Estimated by a model fitted to DFT

Crystal; System; Method; Remark; Distance of the +2/+1 level below the conduction band [eV]
zinc-blende SiGe; Al_Si-F_Ge complex, an ordered alloy; ML-predicted HSE06; shallow levels aren't counted; 0.69